Machine-learning estimates, not calculations

Q: What does surrogate r²SCAN+rVV10 give for a film of TiRu (100) [Pm-3m] on TaGe2 (0001) [P6_222]?
A: The ideal work of separation (W_sep) is 4.5 J m⁻².